Machine-learning estimates for known or invented materials

With an ML model of a learned potential, we obtain for a-Si0.49Sr0.26Sc0.25O0.876N0.493 a mass density of 3.50 g cm⁻³.
Calculations on amorphous Y63As26Ta11 oxide with an ML model of a learned potential yield a mass density of 5.18 g cm⁻³.
Calculations on a-Al0.6Ta0.29Y0.11O1.415N0.25 with an ML model of a learned potential yield a mass density of 5.13 g cm⁻³.
Calculations on a-Si0.77Y0.23O1.515N0.247 with an ML model of a learned potential yield a mass density of 3.05 g cm⁻³.
Calculations on a-(MgO)0.65(SiO2)0.27(TiO2)0.08 with an ML model of a learned potential yield a mass density of 2.90 g cm⁻³.
With an ML model of a learned potential, we obtain for a-Y0.53Si0.47O1.487N0.165 a mass density of 4.05 g cm⁻³.
With an ML model of a learned potential, we obtain for amorphous Si52Al34Ti9La5 oxide a mass density of 2.65 g cm⁻³.
With an ML model of a learned potential, we obtain for non-crystalline Si–Mg–Ti–O (22.1 at.% Si, 10.3 at.% Mg, 4.4 at.% Ti and 63.2 at.% O) a mass density of 2.53 g cm⁻³.
Calculations on amorphous Ga8As15Se54Te23 with an ML model of a learned potential yield a mass density of 4.72 g cm⁻³.
Calculations on a-Te70As30 with an ML model of a learned potential yield a mass density of 5.57 g cm⁻³.
With an ML model of a learned potential, we obtain for amorphous As69Ta19Al12 oxide a mass density of 4.20 g cm⁻³.
Calculations on a-(Y2O3)0.41(La2O3)0.35(Al2O3)0.24 with an ML model of a learned potential yield a mass density of 5.06 g cm⁻³.
Calculations on amorphous Al55Ta40Sc5 oxide with an ML model of a learned potential yield a mass density of 5.22 g cm⁻³.
Calculations on a-(GeO2)0.78(Sc2O3)0.165(Al2O3)0.037(Ta2O5)0.018 with an ML model of a learned potential yield a mass density of 3.74 g cm⁻³.
Calculations on amorphous Al50Si40Y10 oxide with an ML model of a learned potential yield a mass density of 2.83 g cm⁻³.
Calculations on melt-quenched amorphous SiTaOx (Si:Ta = 98:2) with an ML model of a learned potential yield a mass density of 2.28 g cm⁻³.
Calculations on a-Si0.49Ta0.23Sc0.19Al0.09O1.225N0.5 with an ML model of a learned potential yield a mass density of 4.28 g cm⁻³.
With an ML model of a learned potential, we obtain for a-As29Te71 (at.%) a mass density of 5.58 g cm⁻³.
With an ML model of a learned potential, we obtain for a-Si9As17Te74 (at.%) a mass density of 5.27 g cm⁻³.
With an ML model of a learned potential, we obtain for amorphous Ge62Al38 oxide a mass density of 3.25 g cm⁻³.
With an ML model of a learned potential, we obtain for a-Ge52Se48 (at.%) a mass density of 4.66 g cm⁻³.
With an ML model of a learned potential, we obtain for amorphous Si17Ge7Se50S26 a mass density of 2.93 g cm⁻³.
With an ML model of a learned potential, we obtain for a-(SiO2)0.684(Y2O3)0.23(La2O3)0.086 a mass density of 3.96 g cm⁻³.
With an ML model of a learned potential, we obtain for a-(Ta2O5)0.55(Ga2O3)0.27(Y2O3)0.18 a mass density of 6.09 g cm⁻³.
With an ML model of a learned potential, we obtain for amorphous Si39Ga33Mg28 oxide a mass density of 3.05 g cm⁻³.
With an ML model of a learned potential, we obtain for a-Si8As17Sb15Te60 (at.%) a mass density of 5.40 g cm⁻³.
With an ML model of a learned potential, we obtain for a-(SiO2)0.598(MgO)0.261(Ta2O5)0.087(TiO2)0.054 a mass density of 3.38 g cm⁻³.
With an ML model of a learned potential, we obtain for amorphous Al52Sb48 oxide a mass density of 3.97 g cm⁻³.
Calculations on a-Ga17Ge28As16Te9Se30 (at.%) with an ML model of a learned potential yield a mass density of 4.85 g cm⁻³.
With an ML model of a learned potential, we obtain for a-Ge38Te53Se9 (at.%) a mass density of 5.20 g cm⁻³.
With an ML model of a learned potential, we obtain for a-Ga9Si24As67 (at.%) a mass density of 4.18 g cm⁻³.
With an ML model of a learned potential, we obtain for amorphous Si37Al33La27Sc3 oxide a mass density of 3.76 g cm⁻³.